## RbSrF3 in R3c
ML-r2SCAN+rVV10 results
effective hole mass: 11.8 m_e

## La₇LuMn₆O₂₄ in P1, No. 1
ML-r2SCAN, averaged at 300 K, over all directions results
mean hole effective mass mh*: 2.90 m_e

## Cr₃(N₂H₄)₂(N₃)₆ in P2₁/c, No. 14
ML-r2SCAN results
effective hole mass: 12.4 m_e

## Ba2AgInO4 in P4/mbm
ML-r2SCAN results
effective hole mass: 1.00 m_e

## Rb₃Hg₂Cl₂F₅ in Amm2, No. 38
ML-r2SCAN+rVV10 results
effective hole mass: 2.20 m_e

## KTl₂CrCl₆ in P2₁/c, No. 14
ML-r2SCAN+U+rVV10 results
effective hole mass: 3.5 m_e

## ZnBeFe2Si2O8 in R3
ML-r2SCAN+U results
effective hole mass: 27.6 m_e

## Rb₄CdPu₃O₁₂ in Im-3m, No. 229
ML-r2SCAN results
effective hole mass: 2.23 m_e

## Ra₂ErMoO₆ in P2₁/c, No. 14
ML-r2SCAN+U results
effective hole mass: 4.1 m_e

## stannous sulfate in Pnc2, No. 30
ML-r2SCAN results
effective hole mass: 1.85 m_e

## LiCrB₂O₄(OH)₂ in C2/c, No. 15
ML-r2SCAN+U results
effective hole mass: 7.0 m_e

## In₄ScPu₃S₈ in R-3m, No. 166
ML-r2SCAN+rVV10 results
effective hole mass: 1.19 m_e